- Al5Sr2Li5 [Pmmm]: ML-r²SCAN+rVV10 bulk modulus K 36.8 GPa
- Al3Fe4 [I4/mmm]: ML-r²SCAN, quasi-harmonic to first order r²SCAN orientation-averaged coefficient of linear thermal expansion at 300 K 11.2 ppm/°C
- Sn2Ru3Sb [P-62m]: ML-r2SCAN meta-GGA bulk resistivity at room temperature 19.2 uOhm cm
- AlSr2AgF8(101) surface [P-42_1m]: ML-r2SCAN meta-GGA E_surf 0.51 J/m²
- AlTiIn2 [P4/mmm]: ML-r2SCAN meta-GGA plasma frequency 4.53 eV
- CdPbAg2Te3S [Cm], neutral missing Pb atom, lead chemical potential at its upper limit: ML-r²SCAN+rVV10 energy of formation 1.98 eV
- Ba0.5Pb0.5Hf0.5Sn0.5O3/sodium antimonate interface, (001) orientation, at the in-plane lattice constant of Ba0.5Pb0.5ZrO3: an ML model of a dielectric-dependent hybrid + spin-orbit coupling (remark: this method failed a lab check) valence band discontinuity ΔE_v (positive if higher in the first layer) 0.46 eV
- MgLuRbO3 [Cmcm]: ML-r²SCAN+rVV10 effective mass of a hole (m*_h) 2.47 m_0
- film of terbium nitride (100) on BaAgP(10-10): ML-r²SCAN+rVV10 with HSE06 band edges (remark: 4f levels left out) valence band discontinuity ΔE_v (positive if higher in the film) -0.75 eV
- W2ScLiO8 [P2/c]: ML-HSE06 hybrid DFT predicted energy gap 5.00 eV
- TlBiTiO4 [P21/c]: ML-r2SCAN meta-GGA clamped-ion dielectric permittivity ε(∞) 5.23
- cobalt(0001)/fluorite-structured cadmium fluoride (110) interface: ML-r²SCAN+rVV10 with HSE06 band edges n-SBH 0.65 eV
- CdSiSe2S(100) surface [C222_1]: ML-r2SCAN meta-GGA valence band maximum below the vacuum level 6.25 eV
- a-Ba-Sr-Zr-O (cation ratio Ba:Sr:Zr = 52:24:24): ML-r²SCAN+rVV10 (remark: a learned potential made the glass) mass per unit volume 5.17 g/cc
- Nb3V10B25 [R-3c]: ML-r2SCAN meta-GGA formation enthalpy -0.79 eV per atom
- KBaYTi2O7 [P21/c], Al on Ti's site: ML-DD-RSH-CAM (remark: further charges may be stable) (0/-1) charge transition level above the VBM 2.15 eV
- tin(IV) fluoride (001)/ferroelectric orthorhombic hafnium oxide (100) interface: ML-r²SCAN+rVV10 (remark: this method failed a lab check) ideal work of separation 0.85 J/m²
- Gd9TaTi6O28 [C2]: ML-r2SCAN meta-GGA bulk modulus K 163 GPa
- Sr4MgMn2SnS8 [P-1]: ML-HSE06 hybrid DFT clamped-ion dielectric permittivity ε(∞) 5.63
- CdZnSiTe4 [I-4], interstitial Cd, in the growth that favours it most: ML-r²SCAN+rVV10 with HSE06 band edges (remark: further charges may be stable) E_form (E_F at midgap) 2.13 eV
- Fe5Ir6Al [Cmmm], neutral Fe vacancy, Fe-rich: ML-r2SCAN meta-GGA energy of formation 1.65 eV
- BaLaO2 [P-6m2], (10-10) surface: ML-r2SCAN meta-GGA E_surf 0.52 J/m²
- Sr [Fd-3m], Zr in dilute solid solution: ML-r2SCAN meta-GGA ΔH_sol (elemental solute reference) 1.41 eV
- Ga0.5In0.5P/Ga0.5In0.5As interface, (001) orientation, at the in-plane lattice constant of GaSb: ML-HSE06 + spin-orbit coupling (remark: this method failed a lab check) valence band discontinuity ΔE_v (positive if higher in the first layer) -0.20 eV